Estimates from a network trained on simulations for known or invented materials

1. ML arsenene in contact with NiSi2(111): ML-r²SCAN+rVV10 unrelaxed work of separation 0.73 J/m²
2. monolayer PbI2 on TaSe2: ML-r²SCAN+rVV10 unrelaxed work of separation 0.20 J/m²
3. ML BiOCl in contact with Cd(10-10): ML-r²SCAN+rVV10 unrelaxed work of separation 0.27 J/m²
4. monolayer MoS2 on Bi(01-12): ML-r²SCAN+rVV10 unrelaxed work of separation 0.36 J/m²
5. ML BiOI in contact with Sc(10-10): ML-r²SCAN+rVV10 unrelaxed work of separation 1.36 J/m²
6. ML GaS in contact with Nb(110): ML-r²SCAN+rVV10 unrelaxed work of separation 4.65 J/m²
7. ML WS2 in contact with Mg(0001): ML-r²SCAN+rVV10 unrelaxed work of separation 0.46 J/m²
8. ML MoSSe (Se side down) in contact with HfSiS: ML-r²SCAN+rVV10 unrelaxed work of separation 0.30 J/m²
9. ML MoS2 in contact with TiS2: ML-r²SCAN+rVV10 unrelaxed work of separation 0.28 J/m²
10. ML SnSe2 in contact with MoSi2(110): ML-r²SCAN+rVV10 unrelaxed work of separation 2.28 J/m²
11. ML MoSi2N4 in contact with RuO2(110): ML-r²SCAN+rVV10 unrelaxed work of separation 0.39 J/m²